Properties predicted by machine learning for possibly hypothetical materials (not first-principles results).

| Compound | Space group | System | Method | Remark | (+/0) thermodynamic transition level above the valence band edge [eV] |
|---|---|---|---|---|---|
| CsNdSe<sub>2</sub> | R-3m | Zn dopant on a Se site (Zn<sub>Se</sub>) | ML-HSE06 hybrid DFT | further charges may be stable; 4f levels left out | 1.96 |
| Ho<sub>2</sub>O<sub>7</sub>Si<sub>2</sub> | P2<sub>1</sub>/c | O interstitial (O<sub>i</sub>) | ML-r²SCAN with HSE06 band edges | further charges may be stable; 4f levels left out | 1.00 |
| LiNa<sub>3</sub>O<sub>5</sub>Te | P-1 | vacant O site (Va<sub>O</sub>) | ML-r²SCAN with HSE06 band edges | further charges may be stable | 2.16 |
| GeO<sub>6</sub>Si<sub>2</sub> | C2/c | Br dopant on an O site (Br<sub>O</sub>) | ML-HSE06 hybrid DFT | further charges may be stable | 4.17 |